Within ML-r²SCAN, a CoSn/ZrO2 gate stack, with 4.5 interfacial O atoms per nm² (remark: a learned potential made the glass) is found to have an unrelaxed work of separation of 1.94 J/m^2.
Within ML-r2SCAN+rVV10, double-layer Zn3Si2O5(OH)4 (remark: this method failed a lab check) is found to have an energy per unit area required to separate the layers of 0.349 J/m^2.
amorphous Ge38As13Sb3Te40S6 was studied in ML-r2SCAN+D3 (remark: a learned potential made the glass), where its per-atom formation energy equals 0.05 eV per atom.
A (10-10)-oriented surface of Ti2AlV10N13 (P31m, no. 157) was studied in ML-r²SCAN, where its surface energy σ equals 2.20 J/m^2.
Within ML-r2SCAN+rVV10 with HSE06 band edges, V(110) on a Sr3BiN(110) substrate (remark: this method failed a lab check) is found to have a barrier height ΦBn of 0.34 eV.
Ag2ZnSnS4(001)/Fe2O3(0001) was studied in ML-r2SCAN+rVV10 with HSE06 band edges, where its valence band offset of Ag2ZnSnS4 with respect to Fe2O3 equals 0.53 eV.
V migration by the vacancy mechanism in CaCu2V2O8 (P21/c) (charge: 1, path: the easiest) was studied in ML-HSE06 on a learned potential's paths, where its activation barrier for hopping equals 1.99 eV.
a film of SnTe(111) on ZnO(10-10) was studied in ML-r2SCAN+rVV10 (remark: this method failed a lab check), where its work per unit area to separate the interface into two free surfaces equals 0.75 J/m^2.
Within ML-r2SCAN on a learned potential's paths, interstitial Mg diffusion in magnesium cyanamide (I-42d, no. 122) (ion charge: 2, path: the easiest) is found to have an activation barrier for hopping of 0.34 eV.
The Zn–Rh antisite pair in Rh2Zn13 (P-1, no. 2) (charge: 0) was studied in ML-r²SCAN, where its formation energy of a pair of neighbouring anti-site defects equals 0.61 eV.
amorphous Sn40In33Mg27 oxide was studied in ML-r2SCAN+rVV10 (remark: a learned potential made the glass), where its tensile modulus equals 122 GPa.
Within ML-r²SCAN, a (301)-oriented surface of Sc4CrSi3 (I4/mcm, no. 140) is found to have an E_vac − EF of 3.59 eV.
Within ML-r2SCAN+rVV10, amorphous 73.5SiO2-16.3Al2O3-4.2La2O3-6TiO2 (mol%) (remark: a learned potential made the glass) is found to have an energy of formation ΔEf of -3.09 eV per atom.
Within ML-r2SCAN+rVV10 with HSE06 band edges, Nb(110) on a Li2O(110) substrate is found to have a barrier height ΦBn of 2.59 eV.
Within ML-r2SCAN+rVV10, amorphous P7Se74Te19 (remark: a learned potential made the glass) is found to have a tensile modulus of 14.0 GPa.
Rb4Cd2Si7Se14 (R32, no. 155) was studied in ML-DD-r2SCANH with spin-orbit coupling, where its estimated band-gap energy equals 3.63 eV.
Within ML-r²SCAN, KPbSb (P63mc) is found to have an ε(0) of 16.7.
Within ML-r2SCAN+rVV10 with HSE06 band edges, Si at the P position (Si_P) in Ba2SrAl2P4 (C2/m, no. 12) (remark: further charges may be stable) is found to have a (0/1-) thermodynamic transition level above the valence band edge of 0.46 eV.
Within ML-r2SCAN+rVV10, Mg(0001) on a NiGe(210) substrate (remark: this method failed a lab check) is found to have a reversible work per unit area to separate the interface into two free surfaces of 1.89 J/m^2.
Within ML-r2SCAN+rVV10, Ti(0001) on a Mo2B(101) substrate (remark: this method failed a lab check) is found to have a reversible work per unit area to separate the interface into two free surfaces of 5.32 J/m^2.
Within ML-r²SCAN, the (001) surface of Cs3CuO3 (C2/m) is found to have a valence band maximum below the vacuum level of 2.08 eV.
(U,Nb)Ox-inserted amorphous SiO2/HfO2 (inserted cations: 75% U, 25% Nb) was studied in ML-r²SCAN (remark: a learned potential made the glass; this method failed a lab check; the HfO2 is largely crystalline), where its Vth shift equals -0.248 V.
monolayer GaTe on Bi(01-12) was studied in ML-r2SCAN+rVV10, where its unrelaxed work of separation W_sep equals 0.28 J/m^2.
Within ML-r2SCAN+rVV10, Sn(100) on an AlF3(11−20) substrate (remark: this method failed a lab check) is found to have a reversible work per unit area to separate the interface into two free surfaces of 0.23 J/m^2.
Interstitial Cr diffusion in LiCrV2S4 (P3m1, no. 156) (path: the easiest) was studied in ML-r2SCAN on a learned potential's paths, where its activation barrier for hopping equals 1.04 eV.
Li at an interstitial site (Li_i) in CaHf4O9 (I-4, no. 82) (at the defect's most favorable μ limit) was studied in ML-r2SCAN+rVV10 with HSE06 band edges (remark: further charges may be stable), where its formation energy with the Fermi level at midgap equals -0.17 eV.
A (121)-oriented surface of Ba2GaSb2 (Ibam, no. 72) was studied in ML-r2SCAN+rVV10, where its E_vac − EF equals 2.85 eV.
Within ML-r²SCAN, Hf5Sb3 (Pnma, no. 62) is found to have a Drude plasma frequency of 2.11 eV.
Within ML-r²SCAN, KRbCaF4 (Pca21, no. 29) is found to have an estimated band-gap energy of 7.00 eV.
Within ML-RPBE, the (111) surface of SrNi2 (Fd-3m) is found to have a hydrogen adsorption energy calculated with the RPBE functional of -0.78 eV.
Within ML-HSE06 with spin–orbit coupling, In0.75Al0.25As/GaAs0.6875P0.3125 on GaSb(110) (remark: this method failed a lab check) is found to have a valence band offset of In0.75Al0.25As with respect to GaAs0.6875P0.3125 of -0.30 eV.
Within ML-r²SCAN, Cr6N5W (C2/m) is found to have a Drude plasma frequency of 2.12 eV.